C12H8CoN4S2 (space group C2/c) was studied in ML-r2SCAN meta-GGA, where its r2SCAN band gap before spin-orbit correction equals 1.52 eV.
rubidium aluminium tungstate (space group C2/c) was studied in ML-r2SCAN meta-GGA, where its r2SCAN band gap before spin-orbit correction equals 5.07 eV.
ScIn2Hg3BrO7 (space group P1) was studied in ML-r2SCAN meta-GGA, where its r2SCAN band gap before spin-orbit correction equals 1.73 eV.
ScPtSb (space group F-43m) was studied in ML-r2SCAN meta-GGA, where its r2SCAN band gap before spin-orbit correction equals 0.67 eV.
Within ML-r2SCAN meta-GGA, GaIBr (space group P1) is found to have a r2SCAN band gap before spin-orbit correction of 2.45 eV.
Within ML-r2SCAN meta-GGA, Lu(OH)2F (space group P-1) is found to have a r2SCAN band gap before spin-orbit correction of 5.54 eV.
RbYAs2O7 (space group P2_1/c) was studied in ML-r2SCAN meta-GGA, where its r2SCAN band gap before spin-orbit correction equals 4.65 eV.
HfMgPbSe5 (space group Cmcm) was studied in ML-r2SCAN meta-GGA, where its r2SCAN band gap before spin-orbit correction equals 0.41 eV.